{"compound": "AcY7Rh4", "space_group": "R-3, No. 148", "method": "ML-r²SCAN", "unscreened Drude plasma frequency ħω_p [eV]": 1.96}
{"compound": "AsO2F", "space_group": "Cc", "method": "ML-r2SCAN shifted to the HSE06 gap", "direct optical absorption onset E_onset at 10 μm⁻¹ [eV]": 5.57}
{"compound": "PtSnTe", "space_group": "P213, No. 198", "system": "at 300 K", "method": "ML-r²SCAN", "100 × κ_C/(κ_P + κ_C)": 1.0}
{"compound": "Sr2LaAlO5", "space_group": "Ima2", "method": "ML-r²SCAN", "binding energy of the electron polaron [meV]": 196}